Surrogate-model predictions for possibly hypothetical materials (not calculations):

tetragonal TlSr$_{2}$NbO$_{6}$ (I4/m) / ML-r²SCAN / in-plane electron effective mass m*$_{ab}$ 0.59 m_e
rhombohedral CuNi$_{3}$Mo$_{3}$PdO$_{12}$ (R32) / ML-r2SCAN+U / in-plane electron effective mass m*$_{ab}$ 7.5 m_e
CaSbAsO6 (P-31c) / ML-r²SCAN / in-plane electron effective mass m*$_{ab}$ 0.40 m_e
tetragonal Rb$_{2}$BaSbH (P4/mmm) / ML-r2SCAN+rVV10 / in-plane electron effective mass m*$_{ab}$ 0.39 m_e